Estimated by a model fitted to DFT

ML-estimated r²SCAN+rVV10 run on TiC(100)/HfW2(110) interface finished: W_sep = 3.91 J m-2
ML-estimated r²SCAN+rVV10 run on Pt2Ge3(100)/Y2C(10-14) interface finished: W_sep = 2.92 J m-2
ML-estimated r²SCAN+rVV10 run on Fm-3m Co(110) on Ama2 Sr2GeSe4(010) (remark: this method failed a lab check: work of separation) finished: W_sep = 1.62 J m-2
ML-estimated r²SCAN+rVV10 run on InGaP2(100) [zincblende (110)]/Ba2MgWO6(100) interface finished: W_sep = 0.77 J m-2
ML-estimated r²SCAN+rVV10 run on Y2C3(110)/Cu2ZnSiTe4(110) interface (remark: this method failed a lab check: work of separation) finished: W_sep = 1.96 J m-2
ML-estimated r²SCAN+rVV10 run on CuS2(110)/AlInAs2(112) [zincblende (110)] interface (remark: this method failed a lab check: work of separation) finished: W_sep = 1.1 J m-2
ML-estimated r²SCAN+rVV10 run on Ti(10-10)/TmMg(100) interface finished: W_sep = 2.85 J m-2
ML-estimated r²SCAN+rVV10 run on ZrH2(112)/Ca3BN3(110) interface (remark: this method failed a lab check: work of separation) finished: W_sep = 1.49 J m-2
ML-estimated r²SCAN+rVV10 run on Pm-3m LuMg(100) on Pmmn RuB2(001) finished: W_sep = 3.86 J m-2
ML-estimated r²SCAN+rVV10 run on RbN3(101)/AlN(10-10) interface finished: W_sep = 0.93 J m-2
ML-estimated r²SCAN+rVV10 run on Hf5Te4(110)/Mo(110) interface finished: W_sep = 2.54 J m-2
ML-estimated r²SCAN+rVV10 run on tetragonal MoO2(100)/Nb(110) interface finished: W_sep = 3.42 J m-2
ML-estimated r²SCAN+rVV10 run on Ru(0001)/CdF2(110) (remark: this method failed a lab check: a work of adhesion's change between two substrates) finished: W_sep = 1.41 J m-2
ML-estimated r²SCAN+rVV10 run on Ba4Ta2O9(0001)/NaScO2(0001) interface finished: W_sep = 1.51 J m-2
ML-estimated r²SCAN+rVV10 run on P63/mmc Os(0001) on P6422 TaSi2(10-10) finished: W_sep = 4.14 J m-2
ML-estimated r²SCAN+rVV10 run on SrNbO3(010)/Cu3TaSe4(100) interface (remark: this method failed a lab check: work of separation) finished: W_sep = 1.51 J m-2
ML-estimated r²SCAN+rVV10 run on Au(111)/Y3Ge5(010) interface finished: W_sep = 2.08 J m-2
ML-estimated r²SCAN+rVV10 run on Hf3Ge2(110)/ThNi2(10-11) interface finished: W_sep = 3.52 J m-2
ML-estimated r²SCAN+rVV10 run on P63/mmc Ru(0001) on Pm-3m ThTe(111) finished: W_sep = 3.41 J m-2
ML-estimated r²SCAN+rVV10 run on Pm(0001)/SnTe(100) interface (remark: this method failed a lab check: work of separation) finished: W_sep = 2.13 J m-2
ML-estimated r²SCAN+rVV10 run on cubic GaN(110)/cubic C(111) interface finished: W_sep = 4.23 J m-2
ML-estimated r²SCAN+rVV10 run on Au(100)/NiAl(110) interface finished: W_sep = 2.93 J m-2
ML-estimated r²SCAN+rVV10 run on Fm-3m HfB12(100) on P-3m1 Rb2PtC2(10-10) (remark: this method failed a lab check: work of separation) finished: W_sep = 0.72 J m-2
ML-estimated r²SCAN+rVV10 run on La2Zr2O7(110)/MgSc2S4(110) interface finished: W_sep = 0.77 J m-2
ML-estimated r²SCAN+rVV10 run on CuInS2(101)/KAuO2(011) interface finished: W_sep = 0.46 J m-2
ML-estimated r²SCAN+rVV10 run on TaN(10-11) [P-6m2]/ThO2(111) interface (remark: this method failed a lab check: work of separation) finished: W_sep = 1.96 J m-2
ML-estimated r²SCAN+rVV10 run on HfIr3(110)/AuSn(0001) interface finished: W_sep = 3.47 J m-2
ML-estimated r²SCAN+rVV10 run on Ba2SnO4(001)/AlInP2(001) [zincblende (100)] interface finished: W_sep = 0.99 J m-2
ML-estimated r²SCAN+rVV10 run on Ba2ZnN2(001)/SnF3(100) interface finished: W_sep = 1.55 J m-2
ML-estimated r²SCAN+rVV10 run on FeNi3(111)/PdTe(0001) interface finished: W_sep = 2.72 J m-2
ML-estimated r²SCAN+rVV10 run on P63/mmc MoTe2(0001) on P-3m1 CaCd2Sb2(0001) finished: W_sep = 0.37 J m-2
ML-estimated r²SCAN+rVV10 run on GaSb(110)/HfSe3(001) interface finished: W_sep = 0.22 J m-2